Estimates, from a fitted model

# ML-estimated highest phonon frequency ω_max [cm-1]
AsFeNiSe4, 292
LuH1.96O0.002N0.018, 1249
Na4ZnAs2, 311
FeAl2Sm2Te3Se4, 351
InGdO4, 760
P212121 Cu3BO3, 1134
CrSCl, 393
I41/amd NdSbO4, 767
BeGa0.1593Al1.8324Cr0.0067Fe0.0016O4, 911
Mg(CN)2, 2293
Al4Yb6Te15, 283
CaWS4, 482
Cmce Ca3As2O8, 891
Nd4Cu3Si4W3O26, 1103
Ge0.96Pb0.04, 290
R-3m Pd0.05Pt0.95Te, 185